Approximate values from a learned model for real and hypothetical materials (not simulated directly).

compound	symmetry	method	volume-normalised absorption cross-section of a small spherical particle in water over 700–1350 nm [μm²/μm³]
La₃AuAl₂	#123	ML-r²SCAN	4.14
NbRuP	#62	ML-r²SCAN	2.77
Sr₃Mg₃Zn₃Ir	#65	ML-r²SCAN	5.37
Sc₃Pt₄Ga₄	#71	ML-r²SCAN	5.18